Predictions of a model fitted to DFT.

When Tl in Mo at 700 K is calculated with ML-r2SCAN meta-GGA, the free energy of segregation to grain boundaries is -1.34 eV.